Values estimated by a neural network (not simulated directly)

ML-HSE06 predicts that the Bi$_4$Ba$_9$Sb$_2$Te$_6$Se$_{12}$ (001) surface [P-1] (from the bulk band edges) has an E$_{vac}$ − E$_{CBM}$ of 3.79 eV.
ML-HSE06 predicts that the LaI$_3$ (010) surface [Cmcm] (from the bulk band edges) has an E$_{vac}$ − E$_{CBM}$ of 3.88 eV.
ML-HSE06 predicts that the wurtzite NiO (10-10) surface (from the bulk band edges) has an E$_{vac}$ − E$_{CBM}$ of 3.45 eV.
ML-r²SCAN predicts that the Zn$_2$Na$_2$Ge$_2$O$_7$ (100) surface [Ama2] (from the bulk band edges) has an E$_{vac}$ − E$_{CBM}$ of 2.88 eV.
ML-HSE06 gives the GeInSe$_2$ (110) surface [I-42d] (from the bulk band edges) an E$_{vac}$ − E$_{CBM}$ of 4.09 eV.
ML-r²SCAN+rVV10 predicts that the Hg$_3$MgTe$_4$ (100) surface [I-43m] (from the bulk band edges) has an E$_{vac}$ − E$_{CBM}$ of 4.87 eV.
ML-r²SCAN+U gives the Ti$_3$MgGeO$_7$ (11-20) surface [R3m] (from the bulk band edges) an E$_{vac}$ − E$_{CBM}$ of 3.15 eV.
ML-HSE06 gives the (001) surface of Ra2(O2)F2 [C2/m] (from the bulk band edges) an E$_{vac}$ − E$_{CBM}$ of 0.60 eV.
ML-r²SCAN+rVV10 gives the AuTeO$_3$ (1-10) surface [P-1] (from the bulk band edges) an E$_{vac}$ − E$_{CBM}$ of 4.53 eV.
ML-HSE06 predicts that the LuHoO$_3$ (100) surface [Pnma] (from the bulk band edges) (remark: 4f levels left out) has an E$_{vac}$ − E$_{CBM}$ of 0.42 eV.
ML-r²SCAN gives the Al$_6$Ge$_5$ (0001) surface [R-3c] (from the bulk band edges) an E$_{vac}$ − E$_{CBM}$ of 4.20 eV.
ML-r²SCAN predicts that the cubic antiperovskite BiBa$_3$N (100) surface (from the bulk band edges) has an E$_{vac}$ − E$_{CBM}$ of 1.66 eV.
ML-HSE06 predicts that the SnAu$_2$In$_2$S$_4$ (100) surface [Fddd] (from the bulk band edges) has an E$_{vac}$ − E$_{CBM}$ of 4.56 eV.
ML-HSE06 predicts that the KSeO$_3$F (100) surface [P2$_1$/c] (from the bulk band edges) has an E$_{vac}$ − E$_{CBM}$ of 2.40 eV.
ML-HSE06 gives the (20-1) surface of NaTaMoO6 [C2/c] (from the bulk band edges) an E$_{vac}$ − E$_{CBM}$ of 4.35 eV.
ML-HSE06 gives the (010) surface of Ca8AsP3O2 [Pbca] (from the bulk band edges) an E$_{vac}$ − E$_{CBM}$ of 1.13 eV.